1. In0.4375Al0.125Ga0.4375As/GaP0.25Sb0.75 (substrate: ZnTe(001)): ML-HSE06 + spin-orbit coupling (remark: this method failed a lab check) valence band step from GaP0.25Sb0.75 to In0.4375Al0.125Ga0.4375As -0.42 eV
2. amorphous Fe12B70Sb18: ML-r²SCAN+rVV10 (remark: a learned potential made the glass) material density 5.46 g/cc
3. Li2Mg3P4Sn (space group I-42m): ML-r²SCAN electron band mass 0.44 m_0
4. Ge4LaRh5Sc2Y2 (space group Pmmm): ML-r²SCAN bulk modulus B0 121 GPa